# A fitted model's guesses for materials that may not exist

ML-HSEsol gives Cu2FO2Rh (#166) (remark: without LO-TO splitting) a highest zone-center phonon of 713 cm⁻¹.

ML-r2SCAN gives O36S3Sb12Te2W (#1) (remark: without LO-TO splitting) a highest zone-center phonon of 1159 cm⁻¹.

ML-r²SCAN+rVV10 predicts that AlCdGaSSe3 (#1) (remark: without LO-TO splitting) has a highest zone-center phonon of 418 cm⁻¹.

ML-r2SCAN predicts that Sr2ScCu2GaO7 (Ima2) (remark: without LO-TO splitting) has a highest zone-center phonon of 712 cm⁻¹.